Machine-learning estimates, not calculations

Compound & Functional & Remark & Separation work [J/m^2] \\
\hline
YB₆(110) (Pm-3m)/ScNiSb(110) (F-43m) junction & surrogate r²SCAN+rVV10 & this method failed a lab check: work of separation & 2.87 \\
PdTe(0001) (P6₃/mmc)/NbIr₃(111) (Pm-3m) junction & surrogate r²SCAN+rVV10 & - & 3.13 \\
ZnO(11-20) (P6₃mc)/CaNb₂O₆(100) (Pbcn) junction & surrogate r²SCAN+rVV10 & - & 1.22 \\
I4/mcm Fe2B(001) on Pm-3m LuMg(100) & surrogate r²SCAN+rVV10 & - & 4.29 \\
Ag(100) (Fm-3m)/PtCoO₂(0001) (R-3m) junction & surrogate r²SCAN+rVV10 & - & 3.74 \\
K₂PtS₂(001) (Immm)/Li₂Se(110) (Fm-3m) junction & surrogate r²SCAN+rVV10 & - & 0.46 \\
W(110) (Im-3m)/PdP₂O₆(010) (Pmna) junction & surrogate r²SCAN+rVV10 & this method failed a lab check: work of separation & 1.41 \\
Pm-3m FeNi3(110) on P63/mmc C(0001) & surrogate r²SCAN+rVV10 & - & 0.93 \\